| Formula | Space group | Functional | Result |
|---|---|---|---|
| Ag2 Ca8 La2 S9 Se3 | Amm2 | ML-r²SCAN shifted to the HSE06 gap | zero-frequency electronic refractive index 2.36 |
| Au2 Ni2 Rh5 | C2/m | ML-r2SCAN | spin polarisation of the current 14 % |
| Co1 O1 Si18 Sr1 Y17 | P4/mmm | ML-r2SCAN | longitudinal acoustic velocity 6.18 km s⁻¹ |
| Ge4 In1 Ni2 Sc4 | C2/m | ML-r2SCAN | cohesive energy per atom 4.70 eV atom⁻¹ |
| Ta3Pd4Ge2Si2 | Immm | ML-r2SCAN | predicted band-gap energy (incl. SOC) 0.00 eV |
| Ba5 In4 La1 | P4/mmm | ML-r2SCAN | ε2 at 1.25 eV excluding the intraband (Drude) term 23.3 |
| Ba2 Np1 S6 | P42/nmc | ML-r²SCAN+rVV10 shifted to the HSE06 gap | absorption coefficient at 589 nm from direct transitions 1.4 per μm |
| B2 K1 Mg2 O6 Rb1 | P213 | ML-r2SCAN | constant-volume specific heat capacity at 298 K 0.713 J/(g K) |